Estimated by a model fitted to DFT

Task: estimate the surrogate r²SCAN+rVV10 result for I4/mcm Nb5Ge3(211) deposited on Im-3m W(110).
Answer: W_sep 4.6 J/m²

Task: estimate the surrogate r²SCAN+rVV10 result for I222 Ag2BaSnSe4(001) deposited on C2/c YNbO4(010).
Answer: W_sep 0.5 J/m²

Q: What does surrogate r²SCAN+rVV10 give for Pnma YFeO3(110) on Pnma YScO3(110)?
A: The W_sep is 4.1 J/m².

Task: estimate the surrogate r²SCAN+rVV10 result for P-3m1 Co2AlSi2(0001) deposited on P63/mmc Ti3SiC2(0001).
Answer: W_sep 4.3 J/m²

Task: estimate the surrogate r²SCAN+rVV10 result for Fm-3m Pd(100) deposited on Pbam Ca2SnO4(010) (remark: this method failed a lab check: work of separation).
Answer: W_sep 1.7 J/m²

Q: What does surrogate r²SCAN+rVV10 give for Immm Nb3B4(001) deposited on P4/mmm Sr2Nb5O9(001)?
A: The W_sep is 2.2 J/m².

Task: estimate the surrogate r²SCAN+rVV10 result for Fm-3m NaBr(110) deposited on Pna21 BiInO3(100).
Answer: W_sep 0.8 J/m²

Task: estimate the surrogate r²SCAN+rVV10 result for P213 PtAl(111) deposited on Fm-3m HgF2(111) (remark: this method failed a lab check: work of separation).
Answer: W_sep 3.4 J/m²